A fitted model's guesses (not first-principles results)

Task: estimate the ML-r2SCAN+rVV10 with HSE06 band edges result for a H interstitial defect (H_i) in K5AuP2 (P63/mmc, no. 194) (in the growth that favours it most) (remark: further charges may be stable).
Answer: formation energy with Fermi level in mid gap 0.7 eV

Q: What does an ML model of the study of a defect (r2SCAN, against HSE06's band edges, with one trapped carrier's self-interaction removed) give for Br on S's site in La4ZnO4TeS2 (I-4m2) (remark: further charges may be stable)?
A: The defect's formation energy in mid-gap, under the growth that favours it is -0.2 eV.

Q: What does ML-r2SCAN with HSE06 band edges give for a substitutional Mg impurity at the In site (Mg_In) in CuInSiS4 (I-4, no. 82) (in the growth that favours it most) (remark: further charges may be stable)?
A: The formation energy with Fermi level in mid gap is 0.2 eV.

Task: estimate the ML-r2SCAN with HSE06 band edges result for Cu vacancy in LiCuS (F-43m) (in the growth that favours it most) (remark: further charges may be stable).
Answer: formation energy with Fermi level in mid gap -0.5 eV

Task: estimate the ML-r2SCAN with HSE06 band edges result for interstitial O in Ba3SiO5 (I4/mcm) (in the growth that favours it most) (remark: further charges may be stable).
Answer: formation energy with Fermi level in mid gap 1.0 eV

Task: estimate the ML-r2SCAN+rVV10 with HSE06 band edges result for a substitutional Pr impurity at the Cd site (Pr_Cd) in Ag2CdSiTe3Se (Cm, no. 8) (in the growth that favours it most) (remark: further charges may be stable).
Answer: formation energy with Fermi level in mid gap 1.7 eV

Q: What does ML-r2SCAN+rVV10 with HSE06 band edges give for a substitutional Cr impurity at the Sb site (Cr_Sb) in GeSb2 (Pbam, no. 55) (in the growth that favours it most) (remark: further charges may be stable)?
A: The formation energy with Fermi level in mid gap is 1.9 eV.

Q: What does ML-r2SCAN with HSE06 band edges give for a Si vacancy defect (Vac_Si) in Y4SiO8 (Pnma, no. 62) (in the growth that favours it most) (remark: further charges may be stable)?
A: The formation energy with Fermi level in mid gap is 2.0 eV.

Task: estimate the ML model of the study of a defect (r2SCAN, against HSE06's band edges) result for interstitial H in ZnSnO3 (R3c) (remark: further charges may be stable).
Answer: defect's formation energy in mid-gap, under the growth that favours it -0.4 eV

Task: estimate the ML-r2SCAN with HSE06 band edges result for a substitutional N impurity at the O site (N_O) in Ba5Pt2O9 (P321, no. 150) (in the growth that favours it most) (remark: further charges may be stable).
Answer: formation energy with Fermi level in mid gap 3.1 eV

Task: estimate the ML-r2SCAN with HSE06 band edges result for Cs on the B site (Cs_B) in CsB4O6 (P-3, no. 147) (in the growth that favours it most) (remark: further charges may be stable).
Answer: formation energy with Fermi level in mid gap 4.4 eV

Task: estimate the ML model of the study of a defect (r2SCAN+rVV10, against HSE06's band edges) result for a H interstitial defect (H_i) in Mg3CdTe4 (P-43m, no. 215) (remark: further charges may be stable).
Answer: defect's formation energy in mid-gap, under the growth that favours it 2.0 eV